Q: What does ML-r2SCAN+U give for RaCrO₃ [Cm]?
A: The predicted gap slope with log volume is 1.63 eV.

Q: What does ML-r2SCAN+rVV10 give for AgGa5S8 [P-4]?
A: The predicted gap slope with log volume is -2.36 eV.

Q: What does ML-r2SCAN+U+rVV10 give for NH4Fe(HCO2)I2 [C2/c]?
A: The predicted gap slope with log volume is 0.41 eV.

Q: What does ML-DFT (r2SCAN) give for NaNbF6 [R-3]?
A: The predicted gap slope with log volume is -0.22 eV.

Task: estimate the ML-r2SCAN+U result for Ra₂CoCuAl₂F₁₄ [C2/c].
Answer: predicted gap slope with log volume 0.49 eV

Q: What does ML-DFT (r2SCAN) give for Cd₂TiO₄ [Fmm2]?
A: The predicted gap slope with log volume is -2.43 eV.

Task: estimate the ML-DFT (r2SCAN) result for Ba2ZnSnF8 [P2/m].
Answer: predicted gap slope with log volume 0.59 eV

Q: What does ML-DFT (r2SCAN) give for Rb2AgZn(SeCSb)5 [Pmn21]?
A: The predicted gap slope with log volume is 1.70 eV.

Task: estimate the ML-DFT (r2SCAN) result for Ra₃La₄O₉ [P1].
Answer: predicted gap slope with log volume -1.45 eV

Q: What does ML-r2SCAN+rVV10 give for KNiS6 [P-1]?
A: The predicted gap slope with log volume is 1.07 eV.

Task: estimate the ML-r2SCAN+rVV10 result for Ge₃Sc₂O₉ [P6₃/m].
Answer: predicted gap slope with log volume -3.40 eV

Q: What does ML-DFT (r2SCAN) give for SrW₂CeO₉ [P2₁]?
A: The predicted gap slope with log volume is -2.67 eV.

Q: What does ML-DFT (r2SCAN) give for Ra3Al4O9 [R3]?
A: The predicted gap slope with log volume is -3.94 eV.

Q: What does ML-DFT (r2SCAN) give for BaS₃O₁₀ [P2₁/c]?
A: The predicted gap slope with log volume is -1.79 eV.

Q: What does ML-r2SCAN+rVV10 give for Sr3Mg2Cu2Sb4 [P-3m1]?
A: The predicted gap slope with log volume is 0.97 eV.

Task: estimate the ML-DFT (r2SCAN) result for SiSb4TeO10 [P63mc].
Answer: predicted gap slope with log volume -0.73 eV